Estimates for ideal, clean interfaces

compound & functional & remark & result \\
\hline
I4/mcm W2B(001) on P4/nmm Bi2OS2(001) & estimated r²SCAN+rVV10 & this method failed a lab check: work of separation & work of separation per unit area 3 J/m2 \\
P-4m2 HgCdTe2(100) [zincblende (110)] with a Fm-3m Pt(111) overlayer & estimated r²SCAN+rVV10 & this method failed a lab check: work of separation & work of separation per unit area 1.6 J/m2 \\
Im-3m Na(100) with a P4/mbm YB4(100) overlayer & estimated r²SCAN+rVV10 & - & work of separation per unit area 1.2 J/m2 \\
Fm-3m PbSe(100) with a R-3 Ba2BiSbO6(11-20) overlayer & estimated r²SCAN+rVV10 & - & work of separation per unit area 0.6 J/m2 \\
Cd(0001) on MgCO3(10−14) (calcite structure) & estimated r²SCAN+rVV10 & this method failed a lab check: a work of adhesion's change between two substrates & interface separation energy 0.4 J/m2 \\
R-3 Y6WO12(01-12) with an Immm Nb3B4(001) overlayer & estimated r²SCAN+rVV10 & this method failed a lab check: work of separation & work of separation per unit area 1.9 J/m2 \\
P63mc BeO(10-10) on Pnma BeAl2O4(100) & estimated r²SCAN+rVV10 & - & work of separation per unit area 2.8 J/m2 \\
R-3m As(0001) on C2/c BiO2(111) & estimated r²SCAN+rVV10 & this method failed a lab check: work of separation & work of separation per unit area 1.6 J/m2 \\
F-43m ZnS(110) with a Pnnm FeAs2(001) overlayer & estimated r²SCAN+rVV10 & - & work of separation per unit area 1 J/m2 \\
Fdd2 Sr3As4(010) with a Fm-3m TiC(100) overlayer & estimated r²SCAN+rVV10 & this method failed a lab check: work of separation & work of separation per unit area 0.8 J/m2 \\
Pnma Cr3C(010) with an I4/mmm MoSi2(110) overlayer & estimated r²SCAN+rVV10 & - & work of separation per unit area 5.3 J/m2 \\
P6_3/mmc Li3P(10-10) with a Pmmn RuB2(001) overlayer & estimated r²SCAN+rVV10 & this method failed a lab check: work of separation & work of separation per unit area 2.1 J/m2 \\
P63/mcm Y5Si3(10-10) on P63/mmc Cr2AlC(10-10) & estimated r²SCAN+rVV10 & - & work of separation per unit area 2.2 J/m2 \\
I4/mmm TaNi2(001) with a Pm-3m CoGa(110) overlayer & estimated r²SCAN+rVV10 & - & work of separation per unit area 3.9 J/m2 \\
P63/mmc Tl(10-10) on I4/mmm Bi2O2Se(112) & estimated r²SCAN+rVV10 & this method failed a lab check: work of separation & work of separation per unit area 0.8 J/m2 \\
Cd(0001) on MgAl2O4(001) (spinel structure) & estimated r²SCAN+rVV10 & this method failed a lab check: a work of adhesion's change between two substrates & interface separation energy 0.4 J/m2 \\